These calculated values have been blurred a little, so none is exact.

In the case of H_i-F_O in cubic O3Sc2, the binding energy (positive if they attract) (F_O(0) + H_i(-1) → F_O–H_i(-1)) from approximate r²SCAN is -0.10 eV.
With the approximate HSE06 functional, the binding energy (positive if they attract) (Al_Si(-1) + Al_Si(-1) → Al_Si–Al_Si(-2)) for Al_Si-Al_Si in 4H-CSi (P63mc) works out to -0.8 eV.
For the binding energy (positive if they attract) (Fermi level at mid-gap) for B_Si-Al_Si in sinoite (N2OSi2), the approximate HSE06 value is -0.88 eV.
This section concerns P_Si-P_Si in HfO4Si (I41/amd), whose binding energy (positive if they attract) (P_Si(-1) + P_Si(-1) → P_Si–P_Si(-2)) in approximate HSE06 is about 0.01 eV.
Entry for F_i-Ca_Zr in monoclinic O2Zr (remark: Ca_Zr–F_i(-1) can rearrange into a lower defect; the host may rearrange around Ca_Zr–F_i(-1); Ca_Zr–F_i can rearrange into a lower defect; the host may rearrange around Ca_Zr(0); F_i can rearrange into a lower defect): approximate r²SCAN binding energy (positive if they attract) (Ca_Zr(0) + F_i(-1) → Ca_Zr–F_i(-1)) = 1.6 eV.
